{"formula": "Cu2Ag2Hg3WS8", "sg": "P21", "xc": "ML-r2SCAN", "hole mass (along c) [m_e]": 1.78}